compound; symmetry; method; L*
orthorhombic Tm2Mg15Cu4Au5; Amm2; ML-r2SCAN meta-GGA; 88.4